Machine-learning estimates, not calculations

zinc-blende InP (F-43m), La on In's site next to Ti on In's site by surrogate HSE06 -> binding energy (positive if they attract) (La_In(0) + Ti_In(+1) → La_In–Ti_In(+1)) 0.12 eV